ML-r2SCAN predicts that cubic Ti₄TaMn₅ [Fm3̄m] has a predicted bandgap energy of 0.00 eV.